{"formula": "O7Ta2W (20-1) surface", "sg": "C2/m, monoclinic", "xc": "ML-r²SCAN", "work function φ [eV]": 4.86}
{"formula": "IrOSc2 (10-13) surface", "sg": "P6_3/mmc, hexagonal", "xc": "ML-r²SCAN+rVV10", "γ_surf [J m-2]": 1.62}
{"formula": "a-Hf0.54La0.25B0.21O1.77", "xc": "ML-r²SCAN+rVV10", "remark": "a learned potential made the glass", "density ρ [g/cm3]": 7.40}
{"formula": "P42/mnm IrO2(110) on Cmc21 Bi2SiO5(100)", "xc": "ML-r²SCAN+rVV10", "remark": "this method failed a lab check", "work per unit area to separate the interface into two free surfaces [J m-2]": 2.07}
{"formula": "La(111) deposited on rhombohedral perovskite-type LaAlO3(10−14)", "xc": "ML-r²SCAN+rVV10 with HSE06 band edges", "ΦBn [eV]": 0.87}
{"formula": "InK2LiP2", "sg": "P-1, triclinic", "case": "V_P", "xc": "ML-r²SCAN+rVV10 with HSE06 band edges", "remark": "further charges may be stable", "(0/-) CTL above the VBM [eV]": 1.46}
{"formula": "Cs2GaI6La", "sg": "Fm-3m, cubic", "xc": "ML-r²SCAN+rVV10", "hole effective mass [m_e]": 0.56}
{"formula": "In0.75Al0.25As0.375P0.625/In0.4375Ga0.5625As0.9375Sb0.0625 interface, coherently strained to (001)-oriented InAs0.5P0.5", "xc": "ML-HSE06 with spin–orbit coupling", "remark": "this method failed a lab check", "valence-band edge of the first layer above that of the second layer [eV]": -0.42}
{"formula": "a-Al0.1As0.15P0.39Te0.36", "xc": "ML-r²SCAN+rVV10", "remark": "a learned potential made the glass", "ΔE_form [eV/atom]": -0.03}
{"formula": "AgMg(110) deposited on anti-anatase-type Mo2N(001)", "xc": "ML-r²SCAN+rVV10", "remark": "this method failed a lab check", "reversible work per unit area to separate the interface into two free surfaces [J m-2]": 2.27}
{"formula": "GaOPS3", "sg": "P1, triclinic", "xc": "ML-r²SCAN", "predicted Eg [eV]": 3.32}
{"formula": "Ga2ZrO3", "sg": "P21/c", "xc": "ML-r²SCAN", "G [GPa]": 33.0}
{"formula": "Sr2Ca4La2NiRh", "sg": "P4/nmm", "xc": "ML-r²SCAN", "predicted Eg [eV]": 0.00}
{"formula": "C13H9BrN2O2 (100) surface", "sg": "P2_1, monoclinic", "xc": "an ML model of the study of adsorption in HSE06+D4 (starting from r²SCAN's structures)", "fluorine adsorption energy E_ads at the HSE06-D4 level [eV]": 0.77}
{"formula": "Al3Au12CuSr8Zr16", "sg": "P-4m2, tetragonal", "xc": "ML-r²SCAN", "bulk modulus B [GPa]": 77}
{"formula": "Hf3Co8Ga", "sg": "R-3m", "xc": "ML-r²SCAN", "bare plasma frequency ωpl [eV]": 2.67}